Formula & Symmetry & Case & Functional & Remark & Result \\
\hline
cubic RuVAs & F-43m & carbon atom occupying an arsenic lattice site & ML-r2SCAN with HSE06 band edges & further charges may be stable & trap level E_t − E_v (-/0) 0.31 eV \\
rhombohedral ordered Mg0.2Cd0.8Te & R3m & T = 300 K & ML-DFT (r2SCAN) & - & lattice thermal conductivity κ_pure of isotopically pure material 4.5 W/(m·K) \\
P42/mnm SnO2(101) on Fm-3m Au(111) & - & - & ML-r2SCAN+rVV10 & this method failed a lab check & interfacial work of separation 1.23 J m-2 \\
La2Pt5Si & Imm2 & (114) surface & an ML model of the study of adsorption in HSE06 (starting from r2SCAN's structures) & - & adsorption energy E_ads of CO calculated with the HSE06 hybrid functional -1.47 eV \\
Ni3HfO5 & P-1 & (010) surface & ML-r2SCAN+U & - & ionization potential (IP) 5.44 eV \\
tetragonal Ni4CaBaSb4(101) surface & I4/mmm & - & ML-DFT (r2SCAN) & - & WF 4.21 eV \\
CoB (110)/InSe (0001) (P-6m2) interface & - & - & ML-r2SCAN+rVV10 & this method failed a lab check & interfacial work of separation 0.75 J m-2 \\
tetragonal TiLa2O5 & I4/mmm & - & ML-hybrid DFT (HSE06) & - & electronic contribution to the dielectric constant 4.16 \\